Estimated by a model fitted to DFT

According to ML-r²SCAN+rVV10, CoSn(10-10)/Si(111) (remark: this method failed a lab check: work of separation) has a work of separation W_sep of 2.7 J m⁻².
At the ML-r²SCAN+rVV10 level, MgAu(100)/LuMg(100) shows a work of separation W_sep of 3.5 J m⁻².